Estimates, from a fitted model

Columns: ML-estimated formation enthalpy per atom [eV/atom]; ML-estimated volume per atom [Å³]; ML-estimated melting point [kelvins]
AgBrO₂F₂ -0.55 15.7 421
Ag3As 0.03 17.7 915
ZrCrPb2Se7 -0.79 25 1162
Y₄Pb₃ -0.68 29 1673
VAs6 -0.15 19.5 974
K₂SeI₆ -0.69 40 658
NaGaH₂CO₅ -1.7 10.1 890
lutetium oxyfluoride -4.2 12.6 2412
Si₄Ir₅ -0.60 13.9 1815
LiTl2O2 -1.1 17.2 884
NiH₆SeO₇ -1.0 9.1 631
chlorine difluoride -0.75 17.7 179
Pd2SiO4 -1.7 11.9 1533
NH4Al(TeO4)2 -1.3 11.2 736
PrGdO3 -3.8 15.1 2418
YAlNi₂ -0.54 16.4 1475
PdH₆C₂I₂ -0.16 15.6 441
cubic CdPbF₆ [Fm3̄m] -2.2 16.6 912
LiHCl₂ -1.4 18.0 369
Sr2CeSi2 -0.58 29 1553
NaErTl6O11 -1.3 14.0 1368
Zr₂TiPt₃Cu -0.9 16.7 1703
ZnCu₂O₃ -1.1 10.4 1380
orthorhombic NaYH₂CO₅ [Imma] -2.2 10.9 1015